Surrogate-model predictions

ML-estimated r2SCAN+rVV10 predicts that the Fm-3m HfB12 (111)/Pnma YAlO3 (110) interface (remark: this method failed a lab check: work of separation) has a work of separation of 2.15 J/m².
ML-estimated r2SCAN+rVV10 predicts that Fm-3m ZrB12(100) on R-3m CaCN2(01-12) (remark: this method failed a lab check: work of separation) has a work of separation of 1.17 J/m².
ML-estimated r2SCAN+rVV10 predicts that Fm-3m YH2(111) on R-3m Pt2Te3(0001) has a work of separation of 0.94 J/m².
ML-estimated r2SCAN+rVV10 gives the Pnnm InS (101)/R-3 CaSnO3 (01-12) interface a work of separation of 0.96 J/m².
ML-estimated r2SCAN+rVV10 gives Fm-3m GeTe(100) on P213 RuSi(100) a work of separation of 1.91 J/m².
ML-estimated r2SCAN+rVV10 gives Ag (001) in contact with Sc2Si2O7 (110) (remark: this method failed a lab check: a work of adhesion's change between two substrates) a work of separation of 0.58 J/m².
ML-estimated r2SCAN+rVV10 gives the Cmm2 V2MoO8 (010)/P21/m ZrS3 (001) interface a work of separation of 0.24 J/m².
ML-estimated r2SCAN+rVV10 predicts that the Pm-3m AuZn (111)/Pm-3m RbCaF3 (100) interface (remark: this method failed a lab check: work of separation) has a work of separation of 0.61 J/m².